Estimates for ideal, clean interfaces

## hexagonal Zr5Si3(10-10) on top of cubic SrO(100)
estimated r2SCAN+rVV10 results
remark: this method failed a lab check: work of separation
work of interfacial separation: 1.29 J m-2

## F-43m TiPtSn(100) on Pnnm OsP2(101)
estimated r2SCAN+rVV10 results
work of interfacial separation: 2.72 J m-2

## cubic HfRu(110) on top of cubic GaP(110)
estimated r2SCAN+rVV10 results
remark: this method failed a lab check: work of separation
work of interfacial separation: 2.77 J m-2

## trigonal SrZn2As2(0001) on top of tetragonal HfO2(100)
estimated r2SCAN+rVV10 results
work of interfacial separation: 1.22 J m-2

## cubic Ni3Ge(100) on top of tetragonal Pt2Si(101)
estimated r2SCAN+rVV10 results
work of interfacial separation: 3.8 J m-2

## orthorhombic Nb2C(201) on top of cubic NdZn(110)
estimated r2SCAN+rVV10 results
work of interfacial separation: 3.02 J m-2

## Mg(0001) bonded to WO3(010)
estimated r2SCAN+rVV10 results
remark: this method failed a lab check: a work of adhesion's change between two substrates
work of separation (WoS): 1.92 J m-2

## hexagonal WC(10-10) on top of cubic Pd(111)
estimated r2SCAN+rVV10 results
work of interfacial separation: 4.31 J m-2

## cubic NdCd(110) on top of cubic ZnSe(110)
estimated r2SCAN+rVV10 results
remark: this method failed a lab check: work of separation
work of interfacial separation: 1.66 J m-2

## cubic Ag(110) on top of cubic Rb2TeCl6(110)
estimated r2SCAN+rVV10 results
remark: this method failed a lab check: work of separation
work of interfacial separation: 0.36 J m-2

## orthorhombic Nb2C(100) on top of rhombohedral Mo3Te4(10-11)
estimated r2SCAN+rVV10 results
work of interfacial separation: 2.32 J m-2

## Mg(0001) bonded to HfSi2(111)
estimated r2SCAN+rVV10 results
remark: this method has passed no lab check, and failed one on pairs that react
work of separation (WoS): 1.82 J m-2